ML estimates for materials that may not exist (not calculations):

(10-14)-oriented Sr3YCoO6 surface (space group No. 167), from the bulk band edges
functional: ML-r2SCAN+U
ionization potential: 4.38 eV